Machine-learning estimates, not calculations

estimated r²SCAN+rVV10 gives a Pd₂Ge(10-10)/Nb₃Au(110) junction a work of separation of 4 J/m^2. estimated r²SCAN+rVV10 gives a SnSe₂(0001)/hexagonal ZnS(0001)A [4H polytype] junction a work of separation of 0.2 J/m^2. estimated r²SCAN+rVV10 predicts that a CuAl₂(211)/BaMoO₃(111) junction has a work of separation of 2.4 J/m^2. estimated r²SCAN+rVV10 predicts that Fm-3m Au(100) on P-3m1 PdTe2(0001) has a work of separation of 1.4 J/m^2. estimated r²SCAN+rVV10 gives a Bi₂Te₂Se(0001)/FeP₂(001) junction a work of separation of 0.7 J/m^2. estimated r²SCAN+rVV10 predicts that a Ge(100)/SiSe₂(010) junction has a work of separation of 0.3 J/m^2. estimated r²SCAN+rVV10 predicts that a Nb₄AlC₃(0001)/Sc₅Si₃(0001) junction has a work of separation of 4 J/m^2. estimated r²SCAN+rVV10 gives a BaMg₂P₂(10-11)/LaSeF(10-10) junction a work of separation of 0.6 J/m^2. estimated r²SCAN+rVV10 gives a V₈N(110)/AgGaS₂(101) junction (remark: this method failed a lab check: work of separation) a work of separation of 3.2 J/m^2. estimated r²SCAN+rVV10 gives a Na₃OCl(110)/Bi₂GeTe₄(0001) junction a work of separation of 0.4 J/m^2. estimated r²SCAN+rVV10 predicts that a GaGeTe(0001)/SrSb₂O₆(10-11) junction has a work of separation of 0.4 J/m^2. estimated r²SCAN+rVV10 predicts that Pm-3m MgPd(100) on Fm-3m CoSi2(110) has a work of separation of 3.3 J/m^2.